Learned estimates of DFT results for real and hypothetical materials (not simulated directly):

BaBiCuSe3 [P21/m] by ML-r²SCAN+rVV10 => elastic stiffness constant C<sub>11</sub> 72 GPa
Pb2BiCu3O6 [P4/mmm] by ML-r2SCAN meta-GGA => elastic stiffness constant C<sub>11</sub> 132 GPa
C<sub>2</sub>H<sub>3</sub>O<sub>7</sub>AsSr [P2<sub>1</sub>/c] by ML-r²SCAN+rVV10 => elastic stiffness constant C<sub>11</sub> 81 GPa
In<sub>2</sub>La<sub>3</sub>Si<sub>4</sub> [C2/m] by ML-r2SCAN meta-GGA => elastic stiffness constant C<sub>11</sub> 107 GPa
Mo<sub>2</sub>VTi<sub>2</sub> [C2/m] by ML-r2SCAN meta-GGA => elastic stiffness constant C<sub>11</sub> 254 GPa
Bi<sub>3</sub>Sc<sub>9</sub>O<sub>2</sub> [P-3m1] by ML-r2SCAN meta-GGA => elastic stiffness constant C<sub>11</sub> 148 GPa
Ti10MnCuRh12 [P42/mmc] by ML-r2SCAN meta-GGA => elastic stiffness constant C<sub>11</sub> 280 GPa
ScUPo<sub>3</sub> [Cmcm] by ML-r²SCAN+rVV10 => elastic stiffness constant C<sub>11</sub> 81 GPa
PdNi<sub>4</sub>Al<sub>2</sub>YCa [C2/m] by ML-r2SCAN meta-GGA => elastic stiffness constant C<sub>11</sub> 167 GPa
Y<sub>5</sub>SiS<sub>4</sub> [I4/m] by ML-r²SCAN+rVV10 => elastic stiffness constant C<sub>11</sub> 197 GPa
Mn<sub>4</sub>Cu<sub>3</sub>Ge<sub>3</sub>O<sub>12</sub>S [P-43n] by ML-r²SCAN+U => elastic stiffness constant C<sub>11</sub> 131 GPa
Tc<sub>2</sub>AlZrO<sub>6</sub> [R3] by ML-r²SCAN+U => elastic stiffness constant C<sub>11</sub> 349 GPa
Zr<sub>4</sub>Rb<sub>2</sub>O<sub>3</sub>N<sub>3</sub> [P3m1] by ML-r2SCAN meta-GGA => elastic stiffness constant C<sub>11</sub> 308 GPa
Rh<sub>3</sub>NiZn<sub>2</sub>Ge<sub>4</sub> [P4<sub>2</sub>/mmc] by ML-r2SCAN meta-GGA => elastic stiffness constant C<sub>11</sub> 201 GPa
chalcopyrite GaLiSe<sub>2</sub> by ML-r2SCAN meta-GGA => elastic stiffness constant C<sub>11</sub> 55 GPa
Eu<sub>2</sub>Sr<sub>3</sub>SiS<sub>2</sub>O<sub>14</sub> [P2<sub>1</sub>] by ML-r2SCAN meta-GGA => elastic stiffness constant C<sub>11</sub> 147 GPa
SbBi [I41/amd] by ML-r2SCAN meta-GGA => elastic stiffness constant C<sub>11</sub> 103 GPa
ScTaAg4 [P4/mmm] by ML-r2SCAN meta-GGA => elastic stiffness constant C<sub>11</sub> 136 GPa
Rb<sub>2</sub>N<sub>3</sub>Br [P4/mbm] by ML-r²SCAN+rVV10 => elastic stiffness constant C<sub>11</sub> 42 GPa
CuRbBr<sub>3</sub> [Pm-3m] by ML-r²SCAN+rVV10 => elastic stiffness constant C<sub>11</sub> 58 GPa
Fe<sub>4</sub>Pt<sub>5</sub>Mn [P4/mmm] by ML-r2SCAN meta-GGA => elastic stiffness constant C<sub>11</sub> 371 GPa
YPSe [I4/mmm] by ML-r2SCAN meta-GGA => elastic stiffness constant C<sub>11</sub> 163 GPa
MgV2Ir3 [P4/mmm] by ML-r2SCAN meta-GGA => elastic stiffness constant C<sub>11</sub> 421 GPa
Au<sub>2</sub>ThSi<sub>2</sub> [P4/nmm] by ML-r2SCAN meta-GGA => elastic stiffness constant C<sub>11</sub> 194 GPa
Co<sub>13</sub>Fe<sub>3</sub>Al<sub>8</sub>Ge<sub>5</sub> [P-62m] by ML-r2SCAN meta-GGA => elastic stiffness constant C<sub>11</sub> 313 GPa
Fe<sub>2</sub>Cd<sub>3</sub>O<sub>7</sub> [I4/mmm] by ML-r²SCAN+U => elastic stiffness constant C<sub>11</sub> 258 GPa
RhCuPd<sub>2</sub>Ba<sub>2</sub>O<sub>6</sub> [Cc] by ML-r²SCAN+U => elastic stiffness constant C<sub>11</sub> 147 GPa
La2Ag3Na2 [P4/mmm] by ML-r2SCAN meta-GGA => elastic stiffness constant C<sub>11</sub> 48 GPa
Cu<sub>3</sub>InRh<sub>4</sub>La<sub>2</sub> [P-4m2] by ML-r2SCAN meta-GGA => elastic stiffness constant C<sub>11</sub> 159 GPa
AlCo<sub>4</sub>V<sub>3</sub> [I4/mmm] by ML-r2SCAN meta-GGA => elastic stiffness constant C<sub>11</sub> 361 GPa
AgZn<sub>3</sub>Ca<sub>2</sub> [Cm] by ML-r2SCAN meta-GGA => elastic stiffness constant C<sub>11</sub> 79 GPa
Pd<sub>3</sub>Rh<sub>2</sub>Au [P-42m] by ML-r2SCAN meta-GGA => elastic stiffness constant C<sub>11</sub> 289 GPa